These calculated values have been blurred a little, so none is exact.

The value we adopt for the approximate PBE0 pair binding energy (energy cost of separating the pair) for (Al_{Hf}–Ca_{Hf})′′′ from Al_{Hf}′ + Ca_{Hf}′′ of an Al–Ca defect pair (Al_{Hf}–Ca_{Hf}) in m-hafnia is 0.1 eV.
According to approximate HSE06 hybrid DFT, the pair binding energy (energy cost of separating the pair) for Fermi level at the conduction band minimum for a C–F defect pair (C_{Ge}–Fᵢ) in diamond-cubic germanium equals about 0.41 eV.
Property: pair binding energy (energy cost of separating the pair) for Fermi level in the middle of the gap; system: Sc on Al's site next to Sc on Al's site in wurtzite AlN (P63mc); approximate HSE06 hybrid DFT value: -0.2 eV.
Approximate PBE0 pair binding energy (energy cost of separating the pair) for (N_{O}–Sr_{La})• from N_{O}•• + Sr_{La}′ for N on O's site next to Sr on La's site in rhombohedral LaAlO3 (R-3c) (remark: the host may rearrange around N_O–Sr_La(+1); the host may rearrange around N_O(+2)): 0.51 eV.
Within the approximate HSE06 hybrid DFT approximation, the pair binding energy (energy cost of separating the pair) for Fermi level at the host's own trapped hole's level for La on Hf's site next to Y on Hf's site in monoclinic HfO2 (P21/c) (remark: the host may rearrange around La_Hf–Y_Hf(+1); a lower state of La_Hf–Y_Hf(+1) may be missing; the host may rearrange around La_Hf(+2); the host may rearrange around Y_Hf(+1)) takes the value 0.8 eV.
The pair binding energy (energy cost of separating the pair) for (Sc_{Hf}–Hᵢ)× from Sc_{Hf}′ + Hᵢ• for a Sc–H defect pair (Sc_{Hf}–Hᵢ) in orthorhombic hafnia (HfO₂) (Pca2₁), according to approximate HSE06 hybrid DFT, is about 0.3 eV.
For a Ca–La defect pair (Ca_{Hf}–La_{Hf}) in m-hafnia, the pair binding energy (energy cost of separating the pair) for (Ca_{Hf}–La_{Hf})′′′ from Ca_{Hf}′′ + La_{Hf}′ expected from approximate r2SCAN meta-GGA is -0.4 eV.
With exchange and correlation described by approximate HSE06 hybrid DFT, the pair binding energy (energy cost of separating the pair) for Fermi level at the conduction band minimum for a S–S defect pair (S_{O}–S_{O}) in α-quartz silica (P3₂21) is 0.37 eV.
In the case of a Ga–Ta defect pair (Ga_{Hf}–Ta_{Hf}) in monoclinic HZO (HfZrO₄) (Pc, compositionally ordered alloy), the pair binding energy (energy cost of separating the pair) for (Ga_{Hf}–Ta_{Hf})• from Ga_{Hf}× + Ta_{Hf}• from approximate PBE0 is 0.3 eV.
For Al on Ga's site next to N on O's site in beta-Ga2O3 (C2/m) (remark: Al_Ga–N_O(+4) has rearranged away from the named sites; the host may rearrange around Al_Ga–N_O(+4)), the approximate PBE0 pair binding energy (energy cost of separating the pair) for (Al_{Ga}–N_{O})•••• from Al_{Ga}× + N_{O}•••• is -0.2 eV.
For La on Al's site next to Zn on Al's site in α-Al2O3 (R-3c) (remark: La_Al–Zn_Al(+3) may not be converged; the host may rearrange around La_Al–Zn_Al(+3)), the pair binding energy (energy cost of separating the pair) for (La_{Al}–Zn_{Al})••• from La_{Al}•• + Zn_{Al}• expected from approximate PBE0 is about -0.3 eV.
Density functional theory with approximate HSE06 hybrid DFT puts the pair binding energy (energy cost of separating the pair) for (Al_{Hf}–Ti_{Hf})′′ from Al_{Hf}′ + Ti_{Hf}′ for Al on Hf's site next to Ti on Hf's site in monoclinic HfO2 (P21/c) at -0.18 eV.
Based on approximate r2SCAN meta-GGA, the pair binding energy (energy cost of separating the pair) for (Ti_{Hf}–V_{Hf})× from Ti_{Hf}× + V_{Hf}× for Ti on Hf's site next to a vacancy of Hf in HfO2 (Pca21) (remark: the host may rearrange around Ti_Hf–v_Hf(0); Ti_Hf–v_Hf can rearrange into a lower defect; v_Hf(0) can rearrange into a lower defect; the host may rearrange around v_Hf(0); v_Hf can rearrange into a lower defect) is estimated at 0.62 eV.
If you need the pair binding energy (energy cost of separating the pair) for (P_{Ge}–Oᵢ)• from P_{Ge}• + Oᵢ× for P on Ge's site next to interstitial O in zinc-blende SiGe (F-43m, an ordered alloy), approximate HSE06 hybrid DFT gives about 0.11 eV.
Using approximate HSE06 hybrid DFT, we find that the pair binding energy (energy cost of separating the pair) for Fermi level at the conduction band minimum for Ti on Mg's site next to a vacancy of Mg in MgO (Fm-3m) is about 0.51 eV.
Entry for a vacancy–H defect pair (V_{Cd}–Hᵢ) in zinc-blende cadmium telluride (F4̄3m): approximate r2SCAN meta-GGA pair binding energy (energy cost of separating the pair) for (V_{Cd}–Hᵢ)′ from V_{Cd}′′ + Hᵢ• = about 1.80 eV.
Turning to Mg on Hf's site next to Ta on Hf's site in HfZrO4 (Pc, an ordered alloy) (remark: some electrons of Mg_Hf–Ta_Hf(-5) may be the host's own; Mg_Hf–Ta_Hf(-5) may not be converged; some electrons of Ta_Hf(-3) may be the host's own), the approximate r2SCAN meta-GGA pair binding energy (energy cost of separating the pair) for (Mg_{Hf}–Ta_{Hf})′′′′′ from Mg_{Hf}′′ + Ta_{Hf}′′′ amounts to -0.5 eV.
Method: approximate HSE06 hybrid DFT; property: pair binding energy (energy cost of separating the pair) for (O_{N}–Zr_{Al})′′ from O_{N}′ + Zr_{Al}′; structure: an O–Zr defect pair (O_{N}–Zr_{Al}) in wurtzite aluminum nitride (P6₃mc); value: about 1.56 eV.
